These calculated values have been blurred a little, so none is exact.

For S hopping between interstitial positions in zircon-type hafnium silicate (No. 141, q = -2) (remark: In r2SCAN a form with the displaced host atom further from the guest, or the host further rearranged, lies up to 0.7 eV below the lowest compact form), the ΔEm ([0 0 1] direction) at the approximate HSE06 level of theory is 0.1 eV.
This section concerns Pt hopping between interstitial positions in zinc-blende boron nitride (No. 216, q = 0), whose energy barrier for three-dimensional migration in approximate HSE06 is 4.2 eV.
The approximate r²SCAN functional places the energy barrier for three-dimensional migration for F migration by the vacancy mechanism in ZrN (Fm-3m, rock-salt, on N's site, paired with a vacancy of N) at 2.39 eV.
For Ar hopping between interstitial positions in zinc selenide (ZnSe) (q = 0), the energy barrier for three-dimensional migration expected from approximate HSE06 is 0.53 eV.
The approximate HSE06 prediction for the migration energy in the (0 0 1) plane of Mg hopping between interstitial positions in 4H-silicon carbide (No. 186, q = +2) is about 2.2 eV.
The entry for Na hopping between interstitial positions in gallium phosphide (GaP) (q = +1) records the approximate HSE06 energy barrier for three-dimensional migration as about 1.16 eV.
The short answer is that the approximate r²SCAN energy barrier for three-dimensional migration for vacancy-assisted diffusion of substitutional Mn on Cu sites in copper (Cu) is 0.78 eV.
With exchange and correlation described by approximate HSE06, the energy barrier for three-dimensional migration for Ag hopping between interstitial positions in gallium antimonide (GaSb) (q = +1) is 0.1 eV.
The approximate HSE06 energy barrier for three-dimensional migration for La hopping between interstitial positions in zinc-blende ZnS (No. 216, q = +3) is 0.54 eV.
We consider H hopping between interstitial positions in zinc-blende ZnS (No. 216, q = -1), for which the approximate HSE06 energy barrier for three-dimensional migration is 1.4 eV.
In the case of vacancy-assisted diffusion of substitutional Hf on B sites in zinc-blende boron arsenide (No. 216, q = -2) (remark: In r2SCAN the search met a form with two or more host atoms on other elements' sites, 1.5 eV under the path's top; In r2SCAN, at the lowest form, the triplet lies only +0.37 eV from the closed shell before it relaxes, and it has a path only in the smaller cell), the energy barrier for three-dimensional migration from approximate r²SCAN is 2.7 eV.
Result for Li hopping between interstitial positions in hexagonal lanthana (No. 164, q = +1) (remark: The lowest form's or the saddle's largest moves, in the smaller cell and then in HSE06, add up to over 0.8 Å, so HSE06's value is less sure), approximate HSE06 level, migration energy in the (0 0 1) plane: about 0.33 eV.
For Be hopping between interstitial positions in ordered crystalline IGZO (No. 10, q = +2), the ΔEm ([0 1 0] direction) at the approximate HSE06 level of theory is about 0.84 eV.
For Al hopping between interstitial positions in zinc-blende boron arsenide (No. 216, q = +1) (remark: In r2SCAN a form with the displaced host atom further from the guest, or the host further rearranged, lies up to 0.7 eV below the lowest compact form), we find the approximate r²SCAN energy barrier for three-dimensional migration to be about 0.98 eV.
The approximate HSE06 data give the energy barrier for three-dimensional migration for vacancy-assisted diffusion of substitutional Fe on B sites in zinc-blende boron arsenide (No. 216, q = -3, unpaired electrons: 1) (remark: If the spin changes on the way, to 3 unpaired electrons, the barrier in r2SCAN could be as low as 2.51 eV; In HSE06 the form with 3 unpaired electrons is 0.38 eV lower, and its own barrier is 2.86 eV; In r2SCAN, in the smaller cell, this record's own spin lies at only 2.30 eV at the highest saddle of the path with 3 unpaired electrons) as about 2.8 eV.
Next is vacancy-assisted diffusion of substitutional Te on As sites in gallium arsenide (GaAs) (q = -2), where approximate r²SCAN puts the energy barrier for three-dimensional migration at 3.32 eV.
The approximate r²SCAN result for the energy barrier for three-dimensional migration of K hopping between interstitial positions in zinc telluride (ZnTe) (q = +1) (remark: The lowest form's or the saddle's largest moves, in the smaller cell and then in HSE06, add up to over 0.8 Å, so HSE06's value is less sure) is 0.89 eV.
